Machine-learning estimates, not calculations

{"formula": "3C-SiC", "case": "Cu atom at an interstitial site, q = 0", "xc": "ML-predicted HSE06", "rate-limiting migration barrier [eV]": 1.45}